Estimates for ideal, clean interfaces

| Crystal | Theory | Remark | Work of separation [J/m²] |
|---|---|---|---|
| cubic Li3Sb(100)/cubic CdTe(100) | ML-predicted r²SCAN+rVV10 | - | 1.5 |
| cubic HfC(100)/rhombohedral PdCoO2(0001) | ML-predicted r²SCAN+rVV10 | - | 3.9 |
| cubic YB6(110)/ilmenite-type CaSnO3(10-14) | ML-predicted r²SCAN+rVV10 | this method failed a lab check: work of separation | 2.6 |
| hexagonal ScB2(11-20)/cubic ScB12(110) | ML-predicted r²SCAN+rVV10 | - | 4.3 |